Estimates for ideal, clean interfaces

Q: What does ML-r2SCAN+rVV10 give for a film of Cmcm TiSi₂(010) on Fm3̄m Pt(110)?
A: The work of separation (WoS) is 4.9 J/m².

Q: What does ML-r2SCAN+rVV10 give for a film of Fd3̄m YRh₂(111) on R3̄c Ni₃C(101̄4)?
A: The work of separation (WoS) is 4.1 J/m².